Surrogate-model predictions

| Crystal | Theory | Remark | Work of separation [J/m²] |
|---|---|---|---|
| ZrTe(10-11) covered by HfSi2(001) | estimated r2SCAN+rVV10 | - | 2.37 |
| Sc(0001) on Al-terminated Ti3AlC2(0001) | estimated r2SCAN+rVV10 | this method has passed no lab check, and failed one on pairs that react | 3.05 |
| P63/mcm Hf5Si3(0001) on I-42m Ag2BaGeS4(100) | estimated r2SCAN+rVV10 | this method failed a lab check: work of separation | 2.4 |
| Pm-3m VIr3(111) on Fm-3m ScSe(100) | estimated r2SCAN+rVV10 | - | 2.52 |